Cu2MnTiS4 in I-42m, Cu on Ti's site, in the growth that favours it most by ML-r2SCAN+rVV10 with HSE06 band edges (remark: further charges may be stable) => defect formation energy at mid-gap 0.99 eV
film of nickel (001) on dititanium nitride (111) (anti-rutile type) by ML-r2SCAN+rVV10 (remark: this method failed a lab check) => work of separation W_sep 3.91 J/m^2
monoclinic Al2O3 (alumina) in C2/m, monoclinic, tin at the aluminum position by ML-HSE06 (remark: further charges may be stable) => (0/+) thermodynamic transition level above the valence band edge 4.97 eV
Tl(0001) on BeAl2O4(101) (olivine structure) by ML-r2SCAN+rVV10 (remark: this method failed a lab check) => work of separation W_sep 0.58 J/m^2
RbAgI2 in C2/c, (201) surface by ML-r²SCAN => ionization energy 5.55 eV
monoclinic Cs3Y2NpTe6 in C2/m, monoclinic by ML-r²SCAN => shear modulus μ 17.0 GPa
LaCu2Ga5 in Immm, (130) surface by ML-RPBE => E_ads(N) from RPBE 0.13 eV
(20-21)-oriented hexagonal AlTi3C2 surface in P6_3/mmc, hexagonal by ML-r²SCAN => surface energy per unit area 2.26 J/m^2
In0.5625Al0.0625Ga0.375As/In0.375Ga0.625As0.125Sb0.875 heterostructure, pseudomorphic on GaSb(001) by ML-HSE06 + SOC (remark: this method failed a lab check) => valence band lineup (In0.5625Al0.0625Ga0.375As measured from In0.375Ga0.625As0.125Sb0.875) -0.50 eV
PtPb4 on AlGaSb2(001) by ML-r2SCAN with HSE06 band edges (remark: this method failed a lab check) => Schottky barrier Φ_n 0.56 eV
triclinic Nb3TlAg17Te12Se in P1, triclinic by ML-r2SCAN+rVV10 => B_0 40.8 GPa
amorphous germanium-tellurium-selenium (43 at.% Ge, 28 at.% Te and 29 at.% Se) by ML-r2SCAN+rVV10 (remark: a learned potential made the glass) => ΔE_form -0.04 eV/atom
triclinic SrZrF6 (strontium hexafluorozirconate) in P1, triclinic, (12-2) surface plane by ML-r²SCAN => ionization energy 9.43 eV
CoIr5 in Cmmm, (131) surface by ML-RPBE => adsorption energy of OH calculated with the RPBE functional 0.48 eV
hexagonal AuGe in P6_3/mmc, hexagonal by ML-r²SCAN => estimated VBM–CBM gap 0.00 eV
amorphous Al50Si39Ti11 by ML-r²SCAN (remark: a learned potential made the glass) => gravimetric density 3.48 g/cc
SrCa7La7ZnSi24Ag8 in Fmmm by ML-r²SCAN => B_0 75 GPa
MgMn2Pd3 in C2/m by ML-r²SCAN => Drude plasma energy ħΩ_p 3.18 eV
tetragonal Hf2ON2 in I4/mmm, tetragonal, carbon at the oxygen position by ML-r2SCAN with HSE06 band edges (remark: further charges may be stable) => (-/0) thermodynamic transition level above the valence band edge 2.16 eV
amorphous La-Si-Al-Sc-O (cation ratio La:Si:Al:Sc = 51:26:14:9) by ML-r²SCAN (remark: a learned potential made the glass) => energy of formation per atom -3.47 eV/atom
lanthanum yttrium oxide/K0.5Ag0.5Ta0.25Nb0.75O3 heterostructure, pseudomorphic on Sr0.5Pb0.5Zr0.25Ti0.75O3(001) by an ML model of a dielectric-dependent hybrid + SOC (remark: this method failed a lab check) => valence band lineup (LaYO3 measured from K0.5Ag0.5Ta0.25Nb0.75O3) -0.38 eV
(10-1)-oriented monoclinic SrGe4O9 surface in C2, monoclinic by ML-r²SCAN => ionization energy 7.17 eV
(210)-oriented orthorhombic UGaFe3As8Rh2 surface in Pmm2, orthorhombic by ML-r²SCAN => vacuum work function 4.57 eV
InGaP2 (001) with a dinickel boride overlayer by ML-r²SCAN => specific interfacial energy 0.96 J/m^2
(001)-oriented monoclinic Ti5TaC6 surface in C2/m, monoclinic by ML-r²SCAN => r²SCAN adsorption energy of OH -1.49 eV
(10-10)-oriented hexagonal O3Ir surface in P6_3/mmc, hexagonal by ML-r²SCAN => vacuum work function 6.68 eV
body-centered cubic niobium, Sn at infinite dilution by ML-r²SCAN => solution enthalpy referenced to the pure solute element -0.80 eV
monoclinic V3NiSn4O18 in C2/c, monoclinic by ML-r2SCAN+U => B_0 87 GPa
tetragonal ZrSi7Ir3Rh in P-4n2, tetragonal, neutral missing iridium atom, Ir-rich by ML-r²SCAN => formation enthalpy 3.80 eV
monoclinic CsSbGeTe3 in P2_1/m, monoclinic by ML-r2SCAN+rVV10 => hole effective mass m_h* 0.67 m₀
(10-10)-oriented hexagonal K2Mo6N9 surface in P-62m, hexagonal by ML-r²SCAN => surface energy per unit area 1.42 J/m^2
NbV3Co4Si4 in P-43m, (111) surface by ML-r²SCAN => ionization energy 4.50 eV